Machine-learning estimates, not calculations

| crystal | theory | remark | W_sep [J/m^2] |
|---|---|---|---|
| cubic PtP₂(100)/tetragonal SnF₄(001) interface | ML-r²SCAN+rVV10 | - | 0.46 |
| cubic ScNi₂(100)/cubic MgIn₂S₄(100) interface | ML-r²SCAN+rVV10 | this method failed a lab check: work of separation | 2.76 |
| Cu(001)/SrMoO₄(001) (scheelite structure) | ML-r²SCAN+rVV10 | this method failed a lab check: a work of adhesion's change between two substrates | 0.69 |
| monoclinic TaS₃(101̄)/hexagonal ZrTe(112̄0) interface | ML-r²SCAN+rVV10 | - | 0.71 |